Machine-learning estimates for materials that may not exist (not simulated directly)

At the ML-r2SCAN+rVV10 with HSE06 band edges level, the BiI3(0001) (R-3)/Al2O3(01-12) (R-3c) interface, coincidence cell 2 shows a valence-band offset (BiI3 minus Al2O3) of 1.33 eV.
At the ML-HSE06 hybrid DFT level, Ge_Te in Mg2GeTe4 (Pnma, No. 62) (remark: further charges may be stable) shows a (0/−) thermodynamic transition level above the valence band edge of 0.91 eV.